Estimates from a network trained on simulations

Formula & Functional & Valence band offset (film relative to the substrate) [eV] \\
\hline
P4/nmm NaMgAs(101) on Pm-3m BaSnO3(100), fit 3 & ML-r2SCAN+rVV10 with HSE06 band edges & 2.62 \\
cubic lithium bromide (110)/orthorhombic barium chloride (001) heterojunction & ML-r2SCAN+rVV10 with HSE06 band edges & 0.76 \\
R-3m SnSb2Te4(0001) on P-3m1 La2O3(0001), fit 4 & ML-r2SCAN+rVV10 with HSE06 band edges & 1.64 \\
tetragonal palladium(II) selenide (100)/rhombohedral chromium(III) chloride (0001) heterojunction & ML-r2SCAN+rVV10 with HSE06 band edges & 2.35 \\
hexagonal manganese telluride (10-10)/cubic carbon (110) heterojunction, fit 3 & ML-r2SCAN+rVV10 with HSE06 band edges & 1.23 \\
monoclinic InGa3N4 (010) [wurtzite (11-20)]/cubic indium phosphide (110) heterojunction & ML-r2SCAN+rVV10 with HSE06 band edges & -0.76 \\
tetragonal HgCdTe2 (112) [zincblende (110)]/cubic lead selenide (110) heterojunction & ML-r2SCAN+rVV10 with HSE06 band edges & -0.11 \\
α-Cr2O3 (01-12)/orthorhombic antiperovskite Sr3SiO (100) heterojunction & ML-r2SCAN+rVV10 with HSE06 band edges & -3.27 \\
orthorhombic Bi2TeO5 (100)/monoclinic PbTi3O7 (100) heterojunction & ML-r2SCAN+rVV10 with HSE06 band edges & -0.27 \\
α-BiNbO4 (010)/cubic silicon (111) heterojunction & ML-r2SCAN+rVV10 with HSE06 band edges & -2.30 \\
tetragonal Sr3Ti2O7 (001)/rhombohedral Ca2AsI (0001) heterojunction & ML-r2SCAN+rVV10 with HSE06 band edges & 0.51 \\
rock-salt lithium fluoride (100)/pyrite-type ruthenium ditelluride (110) heterojunction & ML-r2SCAN+rVV10 with HSE06 band edges & -4.14 \\
Fm-3m SrF2(111) on Fm-3m Rb2TeCl6(100), fit 3 & ML-r2SCAN+rVV10 with HSE06 band edges & -3.34 \\
cubic lithium chloride (100)/orthorhombic yttrium orthoaluminate (100) heterojunction & ML-r2SCAN+rVV10 with HSE06 band edges & -0.02 \\
Fdd2 Ba3P4(010) on Fd-3m La2Zr2O7(110) & ML-r2SCAN+rVV10 with HSE06 band edges & 3.41 \\
cubic rubidium bromide (100)/cubic potassium hexachlorostannate (111) heterojunction & ML-r2SCAN+rVV10 with HSE06 band edges & 1.38 \\